Machine-learning estimates, not calculations

rhombohedral Y2C(10-14)/trigonal Ta2C(0001) stack
functional: ML-estimated r2SCAN+rVV10
ideal work of separation: 2.95 J m⁻²